Surrogate-model predictions

ML-predicted HSE06 predicts that interstitial Li in the first coordination shell of B at a site normally held by Si in 3C-SiC has a binding energy at E_F = mid-gap of 1.03 eV. estimated HSE06 gives the Zr_Ga substitutional defect with Ta at a site normally held by Ga as its nearest neighbour in β-Ga2O3 [C2/m] (remark: shallow levels aren't counted) a +2/+1 transition level relative to the CBM (downward) of 0.78 eV.